Learned estimates of DFT results for materials that may not exist (not simulated directly).

According to ML-DFT-r2SCAN, a (211) slab of cubic BiScS2 [Fd-3m] has a surface energy per unit area of 0.4 J/m².